Q: What does ML-r2SCAN+rVV10 give for Ir(111) on C(110) (diamond structure) (remark: this method failed a lab check)?
A: The work of separation is 4.88 J/m².

Task: estimate the ML-r2SCAN+rVV10 result for CoAl(110) on a fluorite-type BaF2(111) substrate (remark: this method failed a lab check).
Answer: work of separation 0.53 J/m²

Q: What does ML-r2SCAN+rVV10 give for Fe(110) on an orthorhombic perovskite-type YAlO3(010) substrate (remark: this method failed a lab check)?
A: The work of separation is 2.49 J/m².

Task: estimate the ML-r2SCAN+rVV10 result for Ga(010) on a TiSi2(001) (C49 type) substrate (remark: this method failed a lab check).
Answer: work of separation 2.05 J/m²

Task: estimate the ML-r2SCAN+rVV10 result for Pt(111) on a CrB-type VB(101) substrate (remark: this method failed a lab check).
Answer: work of separation 4.62 J/m²

Task: estimate the ML-r2SCAN+rVV10 result for Nb(110) on a lithiophosphate-type Li3PO4(110) substrate (remark: this method failed a lab check).
Answer: work of separation 0.67 J/m²

Task: estimate the ML-r2SCAN+rVV10 result for Re(0001) on a C40-type TaSi2(10−11) substrate (remark: this method failed a lab check).
Answer: work of separation 4.37 J/m²

Q: What does ML-r2SCAN+rVV10 give for Cd(0001) on a zircon-type YVO4(110) substrate (remark: this method failed a lab check)?
A: The work of separation is 0.43 J/m².

Q: What does ML-r2SCAN+rVV10 give for Au(111) on a TiSi-ended Mn5Si3-type Ti5Si3(0001) substrate (remark: this method failed a lab check)?
A: The work of separation is 2.93 J/m².

Task: estimate the ML-r2SCAN+rVV10 result for K(110) on a TiO2(110) (rutile type) substrate (remark: this method failed a lab check).
Answer: work of separation 1.50 J/m²

Task: estimate the ML-r2SCAN+rVV10 result for Co(0001) on B-ended ReB2(0001) (rhenium diboride structure) (remark: this method failed a lab check).
Answer: work of separation 3.65 J/m²

Q: What does ML-r2SCAN+rVV10 give for Pd(111) on a FeSi-type CoSi(110) substrate (remark: this method failed a lab check)?
A: The work of separation is 3.85 J/m².

Task: estimate the ML-r2SCAN+rVV10 result for Bi(0001) on a berlinite-type GaPO4(01−12) substrate (remark: this method failed a lab check).
Answer: work of separation 0.32 J/m²

Task: estimate the ML-r2SCAN+rVV10 result for Na(110) on SiO2(100) (rutile structure) (remark: this method failed a lab check).
Answer: work of separation 0.31 J/m²

Q: What does ML-r2SCAN+rVV10 give for Os(0001) on Ta2O5(111) (B-type pentoxide structure) (remark: this method failed a lab check)?
A: The work of separation is 1.42 J/m².

Task: estimate the ML-r2SCAN+rVV10 result for Bi(0001) on a Co2Si-type Ni2Si(100) substrate (remark: this method failed a lab check).
Answer: work of separation 1.37 J/m²

Q: What does ML-r2SCAN+rVV10 give for Pt(001) on N-ended Ta2N(11−21) (ε-Fe2N structure) (remark: this method failed a lab check)?
A: The work of separation is 3.49 J/m².

Q: What does ML-r2SCAN+rVV10 give for Mo(110) on Bi2O3(−101) (bismite structure) (remark: this method failed a lab check)?
A: The work of separation is 2.07 J/m².

Q: What does ML-r2SCAN+rVV10 give for Cu(001) on a fluorite-type ThO2(110) substrate (remark: this method failed a lab check)?
A: The work of separation is 1.06 J/m².

Task: estimate the ML-r2SCAN+rVV10 result for Sr(111) on TiC(001) (rock salt structure) (remark: this method failed a lab check).
Answer: work of separation 1.44 J/m²

Task: estimate the ML-r2SCAN+rVV10 result for Ru(0001) on a Ti-ended 312 MAX-type Ti3SiC2(0001) substrate (remark: this method failed a lab check).
Answer: work of separation 5.67 J/m²

Q: What does ML-r2SCAN+rVV10 give for Ag(001) on a rutile-type RuO2(100) substrate (remark: this method failed a lab check)?
A: The work of separation is 1.30 J/m².

Q: What does ML-r2SCAN+rVV10 give for Ru(0001) on a TiSi-ended Mn5Si3-type Ti5Si3(10−11) substrate (remark: this method failed a lab check)?
A: The work of separation is 4.56 J/m².

Task: estimate the ML-r2SCAN+rVV10 result for Rh(001) on a monazite-type LaPO4(001) substrate (remark: this method failed a lab check).
Answer: work of separation 1.05 J/m²

Q: What does ML-r2SCAN+rVV10 give for Bi(0001) on a scheelite-type CaWO4(112) substrate (remark: this method failed a lab check)?
A: The work of separation is 0.31 J/m².

Task: estimate the ML-r2SCAN+rVV10 result for Cu(001) on a rock salt-type LiF(110) substrate (remark: this method failed a lab check).
Answer: work of separation 0.55 J/m²

Task: estimate the ML-r2SCAN+rVV10 result for Mo(110) on a rock salt-type KCl(110) substrate (remark: this method failed a lab check).
Answer: work of separation 0.55 J/m²

Task: estimate the ML-r2SCAN+rVV10 result for Pt3Sn(111) on HfGeO4(001) (scheelite structure) (remark: this method failed a lab check).
Answer: work of separation 0.78 J/m²

Q: What does ML-r2SCAN+rVV10 give for Cr(110) on a K-ended cubic perovskite-type KMgF3(001) substrate (remark: this method failed a lab check)?
A: The work of separation is 0.29 J/m².

Q: What does ML-r2SCAN+rVV10 give for Al(111) on a Ga-ended 211 MAX-type Ti2GaC(0001) substrate (remark: this method failed a lab check)?
A: The work of separation is 2.16 J/m².

Task: estimate the ML-r2SCAN+rVV10 result for Ga(010) on a rhombohedral trifluoride-type AlF3(11−20) substrate (remark: this method failed a lab check).
Answer: work of separation 0.25 J/m²

Q: What does ML-r2SCAN+rVV10 give for Pb(001) on a ζ-Fe2N-type W2C(111) substrate (remark: this method failed a lab check)?
A: The work of separation is 1.97 J/m².